Estimates for ideal, clean interfaces

Crystal	Theory	Remark	Work of separation (WoS) [J m-2]
Fm-3m ScSb(100) on R-3m TlSbTe2(11-20)	ML-predicted r2SCAN+rVV10	this method failed a lab check: work of separation	0.49